Estimates for ideal, clean interfaces

CrSi2-type TaGe2(0001)/rhombohedral Bi2Se3(0001) interface; surrogate r2SCAN+rVV10 (remark: this method failed a lab check: work of separation); work of separation W_sep: 0.94 J/m^2
cubic YPt3(111)/rhombohedral RhF3(0001) interface; surrogate r2SCAN+rVV10 (remark: this method failed a lab check: work of separation); work of separation W_sep: 3.64 J/m^2
cubic Cu3NbS4(110)/hexagonal CaP(10-10) interface; surrogate r2SCAN+rVV10; work of separation W_sep: 1.58 J/m^2
body-centered cubic Mo(110)/A15 Nb3Au(110) interface; surrogate r2SCAN+rVV10; work of separation W_sep: 4.92 J/m^2
P63/mmc La(0001) on Pnnm Zr2Se(010); surrogate r2SCAN+rVV10; work of separation W_sep: 2.24 J/m^2
cubic TiN(100)/orthorhombic Cr3C2(001) interface; surrogate r2SCAN+rVV10; work of separation W_sep: 2.83 J/m^2
orthorhombic ZrGe2(010)/hexagonal BaAg5(10-10) interface; surrogate r2SCAN+rVV10; work of separation W_sep: 1.76 J/m^2
cubic TaC(100)/orthorhombic K2PtS2(001) interface; surrogate r2SCAN+rVV10 (remark: this method failed a lab check: work of separation); work of separation W_sep: 0.42 J/m^2